Surrogate-model predictions

When the Os(0001)–scheelite-structured HfGeO4(112) interface is calculated with ML-estimated r2SCAN+rVV10 (remark: this method failed a lab check: a work of adhesion's change between two substrates), the ideal work of separation is 1.99 J m-2.

When Pnma NiSi(111) on Im-3m Nb(110) is calculated with ML-estimated r2SCAN+rVV10, the ideal work of separation is 4.1 J m-2.

We ran ML-estimated r2SCAN+rVV10 on P63/mmc Lu(0001) on Cmcm ZrTe5(010) and found that its ideal work of separation is 1.86 J m-2.

We ran ML-estimated r2SCAN+rVV10 on the Pd7Se4(010)/LaCuO3(01-12) interface and found that its ideal work of separation is 1.89 J m-2.

We ran ML-estimated r2SCAN+rVV10 on the Ta2N(10-10)/SrCO3(101) interface (remark: this method failed a lab check: work of separation) and found that its ideal work of separation is 1.3 J m-2.

When the NdGa2(10-12)/Zr2Si(101) interface is calculated with ML-estimated r2SCAN+rVV10, the ideal work of separation is 2.67 J m-2.

When I4/m Ti4O5(101) on Im-3m Li(110) is calculated with ML-estimated r2SCAN+rVV10, the ideal work of separation is 2.02 J m-2.

We ran ML-estimated r2SCAN+rVV10 on the CdTe(100)/CoF2(110) interface and found that its ideal work of separation is 0.49 J m-2.

We ran ML-estimated r2SCAN+rVV10 on the BeSe(110)/GaO2H(100) interface and found that its ideal work of separation is 0.2 J m-2.

When Fd-3m HfW2(100) on Pa-3 PdAs2(100) is calculated with ML-estimated r2SCAN+rVV10, the ideal work of separation is 3.8 J m-2.

We ran ML-estimated r2SCAN+rVV10 on the TiB2(0001)/Sr2NBr(0001) interface (remark: this method failed a lab check: work of separation) and found that its ideal work of separation is 1.24 J m-2.

When the FePt(001)/trigonal La2O3(01-11) interface is calculated with ML-estimated r2SCAN+rVV10 (remark: this method failed a lab check: work of separation), the ideal work of separation is 1.31 J m-2.

When Ni(111) on SiO2(100) (rutile structure) is calculated with ML-estimated r2SCAN+rVV10 (remark: this method failed a lab check: a work of adhesion's change between two substrates), the ideal work of separation is 0.59 J m-2.

When the β-Co(110)/LaNi2(110) interface is calculated with ML-estimated r2SCAN+rVV10, the ideal work of separation is 3.94 J m-2.

When Pnma Pt3Ge2(100) on Pm-3m CoAl(110) is calculated with ML-estimated r2SCAN+rVV10, the ideal work of separation is 3.45 J m-2.

When the AgCu2PS4(010)/Bi2Te2S(0001) interface is calculated with ML-estimated r2SCAN+rVV10, the ideal work of separation is 0.31 J m-2.